Pb (111) on a Sr-terminated SrZrO<sub>3</sub> (101) substrate | ML-r2SCAN+rVV10 with HSE06 band edges | Φ<sub>Bn</sub> 2.16 eV
Li (110) on a Nb<sub>2</sub>O<sub>5</sub> (110) substrate | ML-r2SCAN+rVV10 with HSE06 band edges | Φ<sub>Bn</sub> 0.26 eV
Pb (001) on a Li<sub>3</sub>PO<sub>4</sub> (010) substrate | ML-r2SCAN+rVV10 with HSE06 band edges | Φ<sub>Bn</sub> 4.47 eV
Co (0001) on a PbWO<sub>4</sub> (101) substrate | ML-r2SCAN+rVV10 with HSE06 band edges | Φ<sub>Bn</sub> 1.88 eV
Cu (111) on a CeO<sub>2</sub> (110) substrate | ML-r2SCAN+rVV10 with HSE06 band edges | Φ<sub>Bn</sub> 0.94 eV
Pb (111) on a MoO<sub>3</sub> (100) substrate | ML-r2SCAN+rVV10 with HSE06 band edges | Φ<sub>Bn</sub> 0.42 eV
Al (001) on a Si-terminated La<sub>2</sub>SiO<sub>5</sub> (010) substrate | ML-r2SCAN+rVV10 with HSE06 band edges | Φ<sub>Bn</sub> 1.65 eV
Cu<sub>3</sub>Au (111) on a LaScO<sub>3</sub> (001) substrate | ML-r2SCAN+rVV10 with HSE06 band edges | Φ<sub>Bn</sub> 2.68 eV
Al<sub>3</sub>Sc (111) on a polar orthorhombic hafnia-type ZrO<sub>2</sub> (100) substrate | ML-r2SCAN+rVV10 with HSE06 band edges | Φ<sub>Bn</sub> 1.16 eV
Cu(111) on HfGeO4(112) (scheelite structure) | ML-r2SCAN+rVV10 with HSE06 band edges | Φ<sub>Bn</sub> 2.96 eV
Os (0001) on a NaTaO<sub>3</sub> (120) substrate | ML-r2SCAN+rVV10 with HSE06 band edges | Φ<sub>Bn</sub> 0.67 eV
Na (110) on a corundum-type Al<sub>2</sub>O<sub>3</sub> (11−20) substrate | ML-r2SCAN+rVV10 with HSE06 band edges | Φ<sub>Bn</sub> 2.29 eV